Output of a DFT surrogate for real and hypothetical materials:

compound, space group, functional, remark, highest phonon wavenumber at q = 0 (without LO–TO splitting) [1/cm]
LiCu₄FeO₈ (lithium copper iron oxide), #216, ML-PBEsol+U, without LO-TO splitting, 629